Surrogate-model predictions

1. rutile TiO$_{2}$ [P4$_{2}$/mnm], migration of the Re$_{\mathrm{Ti}}$–v$_{\mathrm{Ti}}$ pair, singly negative: ML-estimated r2SCAN meta-GGA migration barrier 2.47 eV
2. zincblende ZnSe [F$\bar{4}$3m], diffusion of interstitial gallium, singly positive: ML-predicted r2SCAN meta-GGA migration barrier 0.91 eV
3. zincblende GaAs [F$\bar{4}$3m], diffusion of interstitial palladium, net charge 0: surrogate r2SCAN meta-GGA migration barrier 0.35 eV
4. SiC [P63mc], N migration by the interstitial mechanism, 4H, charge +1: ML-predicted HSE06 hybrid DFT migration barrier 2.71 eV